Estimated by a model fitted to DFT

At the surrogate r2SCAN+rVV10 level, the cubic Laves phase PrMg2(110)/3C-Ag(111) interface shows a work of interfacial separation of 2.03 J/m².
According to surrogate r2SCAN+rVV10, the rhombohedral MoB2(10-14)/orthorhombic Ag3Sn(100) interface has a work of interfacial separation of 2.18 J/m².
At the surrogate r2SCAN+rVV10 level, the ε-GaSe(0001)/cubic Cs2TeBr6(111) interface shows a work of interfacial separation of 0.22 J/m².
According to surrogate r2SCAN+rVV10, Pt(111) on top of CaWO4(112) (scheelite type) (remark: this method failed a lab check: a work of adhesion's change between two substrates) has a work of separation (WoS) of 0.75 J/m².
At the surrogate r2SCAN+rVV10 level, the cubic PtSn2(111)/rhombohedral NaHoS2(0001) interface (remark: this method failed a lab check: work of separation) shows a work of interfacial separation of 0.45 J/m².
At the surrogate r2SCAN+rVV10 level, the orthorhombic Bi2GeO5(110)/cubic TlBr(100) interface shows a work of interfacial separation of 0.45 J/m².
At the surrogate r2SCAN+rVV10 level, the orthorhombic ScGe2(010)/cubic ScS(100) interface shows a work of interfacial separation of 2.21 J/m².
According to surrogate r2SCAN+rVV10, P4/mbm Nb3B2(110) on I-42d SiO2(101) (remark: this method failed a lab check: work of separation) has a work of interfacial separation of 2.87 J/m².